Surrogate-model predictions

When Ni migration by the interstitial mechanism in GaN [P63mc] (wurtzite, charge +1) is calculated with estimated DFT-r2SCAN, the migration barrier is 0.83 eV.
We ran ML-estimated DFT-HSE06 on migration of the C interstitial in zinc-blende ZnTe (2- charge state) and found that its migration barrier is 0.94 eV.
We ran ML-predicted DFT-HSE06 on the Ta_Ga–N_P center in zinc-blende GaP (remark: shallow levels aren't counted) and found that its transition level above valence band (+1/0) is 1.04 eV.
We ran surrogate DFT-HSE06 on migration of the I interstitial in 3C-SiC (1+ charge state) and found that its migration barrier is 1.81 eV.
We ran estimated DFT-r2SCAN on migration of the Pt interstitial in zircon-type HfSiO₄ (1+ charge state) and found that its migration barrier is 0.87 eV.
When migration of the C interstitial in cuprite Cu₂O (4+ charge state) is calculated with ML-predicted DFT-r2SCAN, the migration barrier is 1.23 eV.
We ran surrogate DFT-HSE06 on the Feᵢ–Nb_Al center in alpha-Al₂O₃ (remark: shallow levels aren't counted) and found that its transition level above valence band (+5/+4) is 0.91 eV.
We ran surrogate DFT-HSE06 on the Ni_Al–Fe_Al center in B3 AlAs (remark: shallow levels aren't counted) and found that its transition level above valence band (0/-1) is 0.73 eV.
When the Cuᵢ–As_C center in diamond (C) is calculated with ML-predicted DFT-HSE06, the binding energy (positive if they attract) (As_C(+1) + Cu_i(+1) → As_C–Cu_i(+2)) is -1.3 eV.
When As on Zr's site next to interstitial Na in HfZrO4 [Pc] (an ordered alloy) is calculated with ML-estimated DFT-HSE06 (remark: shallow levels aren't counted), the transition level above valence band (0/-2) is 4.49 eV.
When the Siᵢ–Mnᵢ center in diamond cubic Si is calculated with ML-estimated DFT-HSE06, the binding energy (positive if they attract) (Mn_i(0) + Si_i(-1) → Mn_i–Si_i(-1)) is 2.33 eV.
We ran surrogate DFT-r2SCAN on migration of the Co interstitial in wurtzite ZnO (1+ charge state) and found that its migration barrier is 0.69 eV.
We ran ML-DFT-HSE06 on the Fᵢ–Si_Ca center in CaF₂ [Fm-3m, No. 225] and found that its binding energy (positive if they attract) (Si_Ca(-2) + F_i(-1) → Si_Ca–F_i(-3)) is -0.37 eV.
When C on S's site next to P on S's site in 2H-WS2 [P63/mmc] is calculated with ML-estimated DFT-HSE06, the binding energy (positive if they attract) (between neutral defects) is 0.77 eV.
We ran estimated DFT-HSE06 on the Cuᵢ–Vac_O center in α-quartz SiO₂ (remark: shallow levels aren't counted) and found that its transition level above valence band (+1/0) is 5.53 eV.
We ran ML-DFT-HSE06 on the Feᵢ–Ta_Si center in sinoite (Si₂N₂O) (remark: shallow levels aren't counted) and found that its transition level above valence band (+2/+1) is 2.07 eV.